A fitted model's guesses for real and hypothetical materials (not simulated directly).

[ML-r²SCAN+rVV10] Zr3Hf3Ba4S16 (No. 157): volume per atom = 26 Å³ per atom